Output of a DFT surrogate for possibly hypothetical materials:

[ML-r2SCAN+rVV10] In₂Sn₃Te₄ [P3̄m1, no. 164]: shear modulus = 18.6 GPa
[ML-r2SCAN+rVV10] LiNdCl4 [I41/a]: mean lattice thermal conductivity with one isotope of each element at 300 K by the Boltzmann equation in r2SCAN = 1.86 W/(m K)
[ML-DFT-r2SCAN] HO₃V [P1̄, no. 2], (1 0 0) slab: ionization energy = 8.37 eV
[ML-DFT-r2SCAN] Au [Fm3̄m, no. 225], V in dilute solid solution: heat of solution from its element = -0.27 eV
[ML-r2SCAN+rVV10] InRbTe [Pnma, no. 62], (1 0 1) slab: surface energy = 0.27 J/m2
[ML-DFT-HSE06] Ba₂LuO₅ [C2/m, no. 12]: estimated band gap = 3.89 eV
[ML-r2SCAN+rVV10] Mg₄SeTe₃ [I4̄2m, no. 121], at 300 K: isotopically pure lattice thermal conductivity = 10.5 W/(m K)
[ML-DFT-r2SCAN] FGdO₁₅Zr₇ [P1, no. 1], (1 0 1̄) slab, from the bulk band edges: ionization energy = 6.34 eV
[ML-DFT-r2SCAN] non-crystalline SiLaOx (Si:La = 61:39) (remark: a learned potential made the glass): formation energy = -3.26 eV/atom
[ML-r2SCAN+U and HSE06] Li3MgNi3OsO8 [P2]: electronic permittivity = 4.58
[ML-r2SCAN+rVV10] Ti (101̄0)/PtTe₂ monolayer: unrelaxed work of separation = 3.57 J/m²
[ML-r2SCAN+rVV10 with HSE06 band edges] cubic SiC₂N₄ (110) with a hexagonal MoTe₂ (0001) overlayer: valence offset (film less substrate) = 2.35 eV
[an ML model of a dielectric-dependent hybrid + SOC] KTa₀.₇₅Nb₀.₂₅O₃/CaZrO₃ heterojunction (substrate: Ba₀.₅Sr₀.₅HfO₃(001)) (remark: this method failed a lab check): hole barrier from the first layer into the second = 0.58 eV
[ML-DFT-r2SCAN] Al₇Sr₂Zn [P4̄m2, no. 115]: formation energy = -0.26 eV/atom
[ML-DFT-r2SCAN] Be₂NiRaS₄ [Pc, no. 7]: formation energy = -1.24 eV/atom
[ML-DFT-HSE06] VAs2Au3O12 [Cc], (100) surface, from the bulk band edges: ionization energy = 8.61 eV
[ML-HSEsol] Ba₂ClP [I4₁/amd, no. 141]: electronic permittivity = 5.12
[an ML model of a dielectric-dependent hybrid + SOC] Ca₀.₅Pb₀.₅Hf₀.₂₅Sn₀.₇₅O₃/CaSnO₃ heterojunction (substrate: SrTiO₃(001)) (remark: this method failed a lab check): hole barrier from the first layer into the second = 1.65 eV
[ML-DFT-r2SCAN] Lu₅Si₃ contact to Si (111), with interfacial Ir: interface energy = 0.04 J/m²
[ML-DFT-r2SCAN] Cu₃PdSi [Cmcm, no. 63]: estimated band gap = 0.00 eV
[ML-DFT-HSE06] CuInO₈W₂ [C2/c, no. 15], Mg at the Cu position (remark: further charges may be stable): transition level above valence band (+1/0) = 1.45 eV
[ML-r2SCAN with HSE06 band edges] B₂Ba₂CaO₆ [C2/m, no. 12], interstitial F, in the growth that favours it most (remark: further charges may be stable): formation energy with Fermi level in mid gap = 0.57 eV
[ML-DFT-r2SCAN] CoCa2PaO6 [P21/c], (10-1) surface: surface energy = 1.21 J/m2
[ML-DFT-r2SCAN] AlBa₄CuGe₄Si₂ [Fmmm, no. 69]: bulk modulus = 49.3 GPa
[ML-r2SCAN+rVV10] PSbV [Immm, no. 71]: estimated band gap = 0.00 eV
[ML-r2SCAN, quasi-harmonic to first order] Ge₆Ni₃Ra₂ [Cmcm, no. 63]: mean linear thermal expansion at 300 K by r2SCAN = 16.2 10⁻⁶/K
[ML-DFT-HSE06] ScIr2Te2 [I4/mmm]: estimated band gap = 0.00 eV
[ML-DD-RSH-CAM] S₃SnZr [Pnma, no. 62], Sn on the S site (remark: further charges may be stable): transition level above valence band (0/-1) = 1.14 eV
[ML-DFT-r2SCAN] Sr6Sc2Al4O15 [Cc] (remark: without LO-TO splitting): highest zone-center phonon frequency = 884 cm-1
[ML-DFT-HSE06] Se₃Zr [P2₁/m, no. 11], As at the Se position (remark: further charges may be stable): transition level above valence band (+1/0) = 0.14 eV
[ML-DFT-r2SCAN] W₃Bi in contact with a-HfO₂ (remark: a learned potential made the glass): unrelaxed work of separation = 0.35 J/m²
[ML-r2SCAN+rVV10] Ag₂O₃Sb₂Te₃ [P2₁/m, no. 11] (remark: without LO-TO splitting): highest zone-center phonon frequency = 621 cm-1